a Ni2Ga3 contact to Cd2SeTe(001) was studied in ML-r2SCAN with HSE06 band edges (remark: this method failed a lab check), where its Schottky barrier to the conduction band equals 0.0 eV.